Output of a DFT surrogate for possibly hypothetical materials (not first-principles results):

ML-r2SCAN meta-GGA run on Gd2Cu(SeO4)2(WO3)2 (P-1), at 300 K finished: lattice thermal conductivity κ_pure of isotopically pure material = 2.05 W/mK
ML-r²SCAN+rVV10 run on NbNi₂Te₂ bilayer (remark: this method failed a lab check) finished: work of separation = 0.376 J m⁻²
ML-r2SCAN meta-GGA run on MgGa14RuN16 (Cm) finished: modulus of rigidity = 101 GPa
ML-r2SCAN meta-GGA run on Be₃V electrode on a-Al₂O₃ (remark: a learned potential made the glass; this method failed a lab check) finished: effective work function = 3.76 eV